| formula | symmetry | theory | result |
|---|---|---|---|
| Al2 Ir1 Zr1 | Immm, no. 71 | ML-r²SCAN | abs. cross section per particle volume (small sphere in water, 400–700 nm) 14.1 μm²/μm³ |
| BiIr2SbS2 | P1 | ML-r²SCAN | highest polar longitudinal optical phonon frequency 356 cm-1 |